Machine-learning estimates, not calculations

Within ML-predicted HSE06, a complex of Hf replacing a Ga atom and Sb in place of one Ga atom in wurtzite GaN (space group P63mc) (remark: shallow levels aren't counted) is found to have a CBM-referenced depth of ε(+2/+1) of 0.24 eV.